MgSe2 (space group No. 15), (11-1) face, from the bulk band edges | ML-DFT-HSE06 | ionization potential: 5.90 eV
Mn2SnO4 (space group No. 59) | ML-r2SCAN, quasi-harmonic to first order | αV/3 at room temperature (r2SCAN): 8.7 10⁻⁶/K
AlNaSe2 (space group No. 122) | ML-DFT-r2SCAN | formation energy per atom: -1.23 eV/atom
Zr0.79La0.21O1.895 glass | ML-r2SCAN with HSE06's shift (remark: a learned potential made the glass; this method failed a lab check) | predicted Eg (Tauc): 5.17 eV
AlZn2AgS4 (space group No. 121), Si-on-Al substitution, at the defect's most favorable μ limit | ML-r2SCAN with HSE06 band edges (remark: further charges may be stable) | ΔHf (EF = E_VBM + Eg/2): 0.42 eV
ordered Mg0.5Hg0.5Se (space group No. 33), Hg-on-Se antisite | ML-DD-RSH-CAM (remark: further charges may be stable) | trap level Et − Ev (+1/0): 1.95 eV
CaV12B6 (space group R-3m) | ML-r2SCAN, quasi-harmonic to first order | αV/3 at room temperature (r2SCAN): 6.3 10⁻⁶/K
CuZn(110) coating on Sr-terminated strontium zirconate (010) | ML-r2SCAN+rVV10 (remark: this method failed a lab check) | work of interfacial separation per unit area: 0.91 J/m^2